These calculated values have been blurred a little, so none is exact.

For P6_3/mmc MnTe(10-10)/F-43m AlSb(110), approximate r²SCAN+rVV10 with HSE06 band edges gives the valence offset (film less substrate) as about -0.1 eV.
This section concerns P21/c Ca3WO6(001) on P63/m Ba4Ta2O9(0001), whose valence offset (film less substrate) in approximate r²SCAN+rVV10 with HSE06 band edges is about -0.36 eV.
When P-4m2 InGaSb2(100) [zincblende (110)] on P42/mnm TiO2(110) is treated with approximate r²SCAN+rVV10 with HSE06 band edges, the valence offset (film less substrate) is 2.17 eV.
Turning to P-4m2 AlGaAs2(100) [zincblende (110)]/Pnma YScO3(001), the approximate r²SCAN+rVV10 with HSE06 band edges valence offset (film less substrate) amounts to 2.69 eV.
At the approximate r²SCAN+rVV10 with HSE06 band edges level, the valence offset (film less substrate) for P4_12_12 TeO2(110)/Ibam Ba2ZnAs2(110) is about -2.65 eV.
Density functional theory with approximate r²SCAN+rVV10 with HSE06 band edges puts the valence offset (film less substrate) for I-42d AgAlS2(101) on Amm2 BaTiO3(010) at 2.6 eV.
Question: For P2_1/m HfSe3(001)/Pm-3m KTaO3(100), what is the valence offset (film less substrate) in approximate r²SCAN+rVV10 with HSE06 band edges? Answer: about 0.5 eV.
For P-3m1 La2O2Se(0001)/Pm-3m BaZrO3(100), the approximate r²SCAN+rVV10 with HSE06 band edges valence offset (film less substrate) is 1.42 eV.
Density functional theory with approximate r²SCAN+rVV10 with HSE06 band edges puts the valence offset (film less substrate) for Fm-3m CaF2(110) on I-42d AgAlTe2(101) at -3.76 eV.
Q: What is the approximate r²SCAN+rVV10 with HSE06 band edges valence offset (film less substrate) for P3m1 CuScS2(11-20) on P4/nmm LaCuOS(001)? A: 0.2 eV.
The approximate r²SCAN+rVV10 with HSE06 band edges number for the valence offset (film less substrate) of Pnma BaCO3(001)/C2/c BiVO4(11-1) is about -0.54 eV.
For P-3m1 SrZn2As2(0001) on P63/mmc MoS2(0001), the approximate r²SCAN+rVV10 with HSE06 band edges valence offset (film less substrate) is 1.7 eV.
The approximate r²SCAN+rVV10 with HSE06 band edges result for the valence offset (film less substrate) of P-3m1 BaMg2Bi2(0001)/P-3m1 Ba5Nb4O15(0001) is 4.6 eV.
For R-3m Ba3P2O8(01-15) on Cm AlGa3N4(010) [wurtzite (11-20)], the valence offset (film less substrate) expected from approximate r²SCAN+rVV10 with HSE06 band edges is about -1.97 eV.
Checked the approximate r²SCAN+rVV10 with HSE06 band edges valence offset (film less substrate) for Pnnm RuAs2(010)/Pnma MgB4(001) and got -1.26 eV.
The short answer is that the approximate r²SCAN+rVV10 with HSE06 band edges valence offset (film less substrate) for P-4m2 InGaP2(100) [zincblende (110)] on Fm-3m Mg2Ge(111) is -0.66 eV.
What does approximate r²SCAN+rVV10 with HSE06 band edges give for the valence offset (film less substrate) of P4/nmm SrTiN2(001) on Pnma SrSnO3(010)? 1.39 eV.
